Surrogate-model predictions

| Compound | Symmetry | Case | Theory | Result |
|---|---|---|---|---|
| sphalerite zinc telluride | - | interstitial potassium paired with interstitial beryllium | estimated DFT-HSE06 | binding energy (positive if they attract) (between neutral defects) 0.26 eV |
| zinc-blende gallium arsenide | F$\bar{4}$3m | missing gallium atom paired with an arsenic-on-gallium antisite | estimated DFT-HSE06 | binding energy (positive if they attract) (between neutral defects) 1.97 eV |
| c-silicon | - | interstitial chromium paired with silver on a lattice site | estimated DFT-HSE06 | binding energy (positive if they attract) (Ag_Si(-1) + Cr_i(+1) → Ag_Si–Cr_i(0)) 1.41 eV |
| α-quartz silica | - | oxygen-site selenium paired with oxygen-site selenium | ML-estimated DFT-HSE06 | binding energy (positive if they attract) (Se_O(0) + Se_O(0) → Se_O–Se_O(0)) 0.14 eV |
| antiferrodistortive strontium titanate | - | strontium-site sodium paired with oxygen-site carbon | ML-DFT-HSE06 | binding energy (positive if they attract) (Fermi level at the conduction band's bottom) -0.34 eV |
| zinc-blende InP | F-43m | Nb on In's site next to W on In's site | estimated DFT-HSE06 | binding energy (positive if they attract) (Nb_In(0) + W_In(+1) → Nb_In–W_In(+1)) 0.32 eV |
| β-gallium oxide | - | interstitial lithium paired with oxygen-site fluorine | surrogate DFT-HSE06 | binding energy (positive if they attract) (Fermi level at the host's own trapped hole's level) -0.39 eV |
| wurtzite aluminum nitride | - | interstitial beryllium paired with aluminum-site magnesium | estimated DFT-HSE06 | binding energy (positive if they attract) (Fermi level at mid-gap) 1.62 eV |
| germanium-I | - | interstitial sodium paired with silicon on a lattice site | ML-estimated DFT-HSE06 | binding energy (positive if they attract) (Si_Ge(0) + Na_i(+1) → Si_Ge–Na_i(+1)) -0.01 eV |
| alpha-Al2O3 | R-3c | Sn on Al's site next to interstitial O | ML-DFT-HSE06 | binding energy (positive if they attract) (between neutral defects) 2.04 eV |
| wurtzite gallium nitride | P6$_{3}$mc | interstitial chlorine paired with gallium-site silicon | estimated DFT-HSE06 | binding energy (positive if they attract) (Fermi level at the conduction band's bottom) 0.64 eV |
| h-boron nitride | P6$_{3}$/mmc | boron-site germanium paired with boron-site beryllium | surrogate DFT-HSE06 | binding energy (positive if they attract) (Be_B(-1) + Ge_B(+1) → Be_B–Ge_B(0)) 1.12 eV |
| monoclinic hafnium oxide | - | hafnium-site calcium paired with hafnium-site calcium | ML-predicted DFT-HSE06 | binding energy (positive if they attract) (between neutral defects) 0.58 eV |
| rock-salt magnesium oxide | - | interstitial copper paired with a missing oxygen atom | surrogate DFT-HSE06 | binding energy (positive if they attract) (v_O(0) + Cu_i(0) → v_O–Cu_i(0)) 1.78 eV |
| wurtzite zinc oxide | - | oxygen-site nitrogen paired with oxygen-site bromine | surrogate DFT-HSE06 | binding energy (positive if they attract) (Fermi level at mid-gap) 0.38 eV |
| 4H-silicon carbide | - | silicon-site niobium paired with silicon-site germanium | ML-DFT-HSE06 | binding energy (positive if they attract) (Ge_Si(0) + Nb_Si(+1) → Ge_Si–Nb_Si(+1)) 0 eV |
| CuAu-I ordered InGaAs2 | P-4m2 | Na on Ga's site next to Zn on Ga's site, an ordered alloy | ML-estimated DFT-HSE06 | binding energy (positive if they attract) (Fermi level at mid-gap) -0.26 eV |
| ordered Hf$_{0.5}$Zr$_{0.5}$O$_{2}$ | Pc | hafnium-site yttrium paired with hafnium-site phosphorus, an ordered alloy | ML-estimated DFT-HSE06 | binding energy (positive if they attract) (between neutral defects) 4.31 eV |
| C | Fd-3m | Sb on C's site next to Sn on C's site | ML-DFT-HSE06 | binding energy (positive if they attract) (Sb_C(+1) + Sn_C(0) + 2 e⁻ → Sb_C–Sn_C(-1)) -3.05 eV |
| rutile germanium dioxide | - | interstitial cobalt paired with germanium-site zinc | ML-predicted DFT-HSE06 | binding energy (positive if they attract) (Zn_Ge(-2) + Co_i(+2) → Zn_Ge–Co_i(0)) 2.32 eV |
| cubic cadmium telluride | - | cadmium-site silicon paired with cadmium-site indium | ML-estimated DFT-HSE06 | binding energy (positive if they attract) (In_Cd(+1) + Si_Cd(+2) → In_Cd–Si_Cd(+3)) -0.44 eV |
| rutile tin dioxide | - | interstitial manganese paired with interstitial cobalt | ML-predicted DFT-HSE06 | binding energy (positive if they attract) (between neutral defects) 0.58 eV |
| beta-silicon nitride | - | interstitial carbon paired with silicon-site magnesium | ML-estimated DFT-HSE06 | binding energy (positive if they attract) (Fermi level at the conduction band's bottom) -1.55 eV |
| hexagonal La2O3 | P-3m1 | Ba on La's site next to Sr on La's site | ML-predicted DFT-HSE06 | binding energy (positive if they attract) (Fermi level at mid-gap) -0.05 eV |